Compound & Space group & Functional & Result \\
\hline
PtTi2O6 & Pbcn & ML-r2SCAN meta-GGA & high-frequency dielectric constant ε_∞ 7.8 \\
Cu12Ga5Al7S24 & P1 & ML-r²SCANh & high-frequency dielectric constant ε_∞ 6.0 \\
BaTbAgSe3 & Ama2 & ML-r2SCAN meta-GGA & r2SCAN high-frequency relative permittivity 6.6 \\
YCrO3 & Pnma & ML-HSE06 hybrid DFT & high-frequency dielectric constant ε_∞ 4.6 \\
NdY3S6 & R-3 & ML-r2SCAN meta-GGA & r2SCAN high-frequency relative permittivity 5.4 \\
ordered CdSe0.875S0.125 & P-1 & ML-r2SCAN meta-GGA & high-frequency dielectric constant ε_∞ 6.5 \\
BiGaV2S6 & P2_1/m & ML-r2SCAN meta-GGA & r2SCAN high-frequency relative permittivity 10 \\
magnesium hydroxyphosphate & Pnma & ML-HSE06 hybrid DFT & high-frequency dielectric constant ε_∞ 2.5 \\
Rb4PbS4 & P-1 & ML-r2SCAN meta-GGA & high-frequency dielectric constant ε_∞ 3.5 \\
Sr2La3PaN6 & C2/m & ML-HSE06 hybrid DFT & high-frequency dielectric constant ε_∞ 7.1 \\
NaTlBr4 & P2_1/c & ML-r2SCAN meta-GGA & r2SCAN high-frequency relative permittivity 3.6 \\
K4Rb2Ba3V12O36 & P1 & ML-HSE06 hybrid DFT & high-frequency dielectric constant ε_∞ 3.0 \\